Approximate values from a learned model for known or invented materials (not simulated directly).

1. Y6RhRu2Ag (Pmc21): ML-r²SCAN average volume per atom 23.9 A^3/atom
2. CdAl2Si3As4 (C2): ML-r2SCAN+rVV10 average volume per atom 22.6 A^3/atom